Estimates, from a fitted model

ML-estimated Debye temperature [AgSe2 (Pa-3)] = 175 K
Q: What is the ML-estimated Debye temperature θ_D of praseodymium yttrium telluride (PrYTe)?
A: 182 K.
Does anyone have the ML-estimated Debye temperature of CaIn$_4$Fe intermetallic handy?
It's 213 K.
The material of interest, Ho3Si4Li4 (space group Immm), has an ML-estimated Debye temperature Θ_D of 430 K.
cubic ScPd$_2$Tl intermetallic (Fm$\bar{3}$m, #225) has an ML-estimated Debye temperature of approximately 210 K.
PFe$_{1.23}$Te$_{2.9}$S$_{0.1}$    ML-estimated Debye temperature θ_D    238 K
This thesis concerns ZrAu, which has an ML-estimated Debye characteristic temperature of 275 kelvin.
Reminder to self: ML-estimated Debye temperature of rhombohedral molybdenum niobium telluride (Mo$_{0.9}$Nb$_{0.1}$Te$_2$) (space group R3m, #160) = 197 K.
The ML-estimated Debye temperature of Ba$_6$Ca$_2$Bi$_2$Ru$_8$O$_{27}$ takes the value 353 kelvin.
pretty sure the ML-estimated Debye temperature of As$_{1.44}$Ba$_2$Bi$_{0.56}$Se$_5$ is 230 kelvin
Summary
NiBAsO
ML-estimated Debye temperature: 297 K
OK so Mn2.15Ir4.8Bi0.2B2 has an ML-estimated Debye temperature of 310 K.